# Learned estimates of DFT results for materials that may not exist (not first-principles results)

Crystal	Theory	Interface energy per unit area [J m⁻²]
Er3Si5 on AlAs(001)	ML-r²SCAN	0.15
HfNi2Ga/Si(100), with interfacial B	ML-r²SCAN	0.53
Ag3In/AlN(0001)	ML-r²SCAN	1.86
Ti2AlN/CdZnTe2(001)	ML-r²SCAN	-0.42